All results below come from a machine-learned surrogate that estimates what the named method would give; none is a calculation or measurement. Some random noise has been added.

Applied to a substitutional Zn atom at the plane of contact between Ta2Ni (relaxed from COD 1524530) and Si(111) (remark: an idealized interface), estimated r2SCAN meta-GGA gives the segregation energy (negative when the best interface site is more stable than a site inside the semiconductor) as -1.9 eV.
Estimated r2SCAN meta-GGA interface segregation energy (referenced to the dopant inside the semiconductor, negative if the best interface site attracts it) for the Gd5Si3/Ge(111) interface with the Mo interstitial (remark: an idealized interface): about -4.9 eV.
For a system consisting of the S_i defect at an interface site in the ErBi/Si(111) stack (remark: an idealized interface), the estimated r2SCAN meta-GGA segregation energy per dopant atom is -3.9 eV.
The estimated r2SCAN meta-GGA segregation energy per dopant atom for a single N interstitial at an interface site in the GdSi2/Si(001) stack (remark: an idealized interface) is -3.1 eV.
The estimated r2SCAN meta-GGA number for the segregation energy (best interface site versus semiconductor bulk, negative values favour pile-up) of a substitutional Zn atom in the interfacial region of Li (bcc)/Ge(110) (remark: an idealized interface) is -1.38 eV.
The short answer is that the estimated r2SCAN meta-GGA interface segregation energy (referenced to the dopant inside the semiconductor, negative if the best interface site attracts it) for the In/Si(110) heterointerface hosting an extra W atom between lattice sites (remark: an idealized interface) is -1.4 eV.
For the Ru_i defect located at the Si(001)/NbRh3 (relaxed from COD 1539040) boundary (remark: an idealized interface), the best-site segregation energy expected from estimated r2SCAN meta-GGA is -2.07 eV.
System: C on a host lattice site at the plane of contact between La5Si3 and Ge(001) (remark: an idealized interface); functional: estimated r2SCAN meta-GGA; segregation energy (best interface site versus semiconductor bulk, negative values favour pile-up): about -1.9 eV.
Property: segregation energy (dopant energy at the best interface site minus that inside the semiconductor); system: La0.6Al0.4O1.5 on Ge(001) with one Cr atom in an interstitial position at the interface (remark: an idealized interface; a learned potential made the glass); estimated r2SCAN meta-GGA value: about -2.4 eV.
The segregation energy obtained with estimated r2SCAN meta-GGA for a single Al atom replacing Ge at the junction of CoSi2 and Ge(001) (remark: an idealized interface) is about -1.0 eV.
The value we adopt for the estimated r2SCAN meta-GGA minimum segregation energy (interface minus semiconductor interior, at the most favourable site) of Se at a site normally held by Si at the interface of Si(111) with an overlayer of Ir2Si (remark: an idealized interface) is about -1.5 eV.
Evaluating the interface segregation energy for an interstitial B atom at the plane of contact between Zr2Ag and Ge(001) (remark: an idealized interface) with estimated r2SCAN meta-GGA gives about -4.09 eV.
System: substitutional N at the boundary between SiGe(001) and a film of V3Si (remark: an idealized interface); functional: estimated r2SCAN meta-GGA; segregation energy (energy change on moving the dopant from inside the semiconductor to its most stable interface site): about -3.55 eV.
The estimated r2SCAN meta-GGA best-site segregation energy (interface minus semiconductor interior) for substitutional C at an interface site in the Ca/SiGe(001) stack (remark: an idealized interface) is about 0.1 eV.
The estimated r2SCAN meta-GGA value of the interfacial dopant segregation energy for Se substituting for Si where Ca5Ge3 meets Si(110) (remark: an idealized interface) is about -3.0 eV.
Result for N occupying one Si site at the interface between Hf and Si(110) (remark: an idealized interface), estimated r2SCAN meta-GGA level, segregation energy (final minus initial energy as the dopant leaves the semiconductor interior for the best interface site): -3.2 eV.
